Ta₃B₄/N-terminated diamond(110) metal-semiconductor junction / ML-r2SCAN with HSE06 band edges (remark: this method failed a lab check) / barrier height ΦBn: 2.6 eV
glassy Sb₀.₀₈Se₀.₃₆S₀.₅₆ / ML-r2SCAN+rVV10 (remark: a learned potential made the glass) / Young's modulus E: 11 GPa
Cu(001)/Mg₂SiO₄(100) / ML-r2SCAN+rVV10 with HSE06 band edges / barrier height ΦBn: 3.3 eV
glassy Y₀.₅₁Zn₀.₄₉O₁.₂₅₅ / ML-r2SCAN with HSE06's shift (remark: a learned potential made the glass; this method failed a lab check) / predicted Tauc gap energy ET: 3.7 eV